# Neural-network predictions (not first-principles results)

| Formula | Space group | System | Functional | Remark | Result |
|---|---|---|---|---|---|
| Ba(OCN)I | Pnma | - | ML-r2SCAN | - | ε_inf 3.16 |
| Na3Si2NH4F20 | P1 | - | ML-HSE06 | - | estimated VBM–CBM gap 6.23 eV |
| a-GeAsSbSe (atomic ratio Ge:As:Sb:Se = 16:19:20:45) | - | - | ML-r2SCAN+D3 | a learned potential made the glass | estimated E_gap (excl. tail states) 1.37 eV |
| FeGeO₃F | Amm2 | - | ML-r2SCAN+U | - | E_form -1.96 eV/atom |
| InIr₂Sn₂ | P3̄m1 | - | ML-r2SCAN | - | shear modulus 55 GPa |
| Mg₁₂Ta₃Zn₈As₂₅W₂ | I4/m | - | ML-r2SCAN | - | shear modulus 28.3 GPa |
| BaNi2PdSn | P4/nmm | - | ML-r2SCAN | - | E_form -0.27 eV/atom |
| Tb₂Zn₂O₅/4H-SiC | - | - | ML-r2SCAN with hybrid band edges | a learned potential made the glass; this method failed a lab check; 4f levels left out | conduction-band offset ΔEc (insulator minus the semiconductor) -0.93 eV |
| ZrReSi | P6̄2m | - | ML-r2SCAN | - | plasma frequency 2.24 eV |
| ZrTa₃N₆ | Pmc2₁ | (031) slab | ML-r2SCAN | - | γ_surf 1.77 J/m2 |
| a-SbTeSe (atomic ratio Sb:Te:Se = 9:76:15) | - | - | ML-r2SCAN with HSE06's shift | a learned potential made the glass; this method failed a lab check | estimated Tauc gap 0.55 eV |
| ML MoSSe (S side down) in contact with Al (100) | - | - | ML-r2SCAN+rVV10 with HSE06 band edges | this method failed a lab check | barrier height ΦBn 0.39 eV |
| Hf₉FeS₂₀ | P1 | - | ML-r2SCAN+U | without LO-TO splitting | highest optical phonon frequency at Γ 375 cm-1 |
| full-Heusler Fe₂TiSi | - | V_{Ti} | ML-r2SCAN with HSE06 band edges | further charges may be stable | transition level ε(+/0) measured from the VBM 0.56 eV |
| Fm3̄m K₂SnCl₆ (110)/F4̄3m BP (110) | - | - | ML-r2SCAN+rVV10 with HSE06 band edges | - | valence band discontinuity ΔEv (positive if higher in the film) -2.56 eV |
| interface of β-Al₁.₅In₀.₅O₃ with β-Ga₂O₃ grown on β-Al₀.₇₅Ga₁.₂₅O₃(2̄01) | - | - | an ML model of a dielectric-dependent hybrid + spin-orbit coupling | this method failed a lab check | conduction band discontinuity ΔEc (positive if higher in the second layer) -0.95 eV |
| interface of Al₀.₃₇₅Ga₀.₆₂₅As₀.₈₁₂₅Sb₀.₁₈₇₅ with GaAs₀.₅P₀.₅ grown on GaAs(001) | - | - | ML-HSE06 + spin-orbit coupling | this method failed a lab check | conduction band discontinuity ΔEc (positive if higher in the second layer) -0.04 eV |
| Fd3̄m C (110) on F4̄3m ZnTe (110), fit 2 | - | - | ML-r2SCAN+rVV10 | this method failed a lab check | W_sep 1.60 J/m2 |
| CuPt₂S₂ | Ibam | - | ML-r2SCAN | - | E_form -0.21 eV/atom |
| CuPd (110)/corundum-structured In₂O₃ (112̄0) | - | - | ML-r2SCAN+rVV10 with HSE06 band edges | - | barrier height ΦBn -0.20 eV |
| TiSb | P4/mmm | - | ML-r2SCAN | - | B0 99 GPa |
| Y₇Mg₃Ga₈Co₂C₂ | I4₁/amd | - | ML-r2SCAN | - | plasma frequency 1.75 eV |
| a-GeAsSe (atomic ratio Ge:As:Se = 23:57:20) | - | - | ML-r2SCAN+D3 | a learned potential made the glass | E_form 0.01 eV/atom |
| Ba₃FeInO₆ | R3m | - | ML-r2SCAN+U and HSE06 | - | static dielectric constant 16.8 |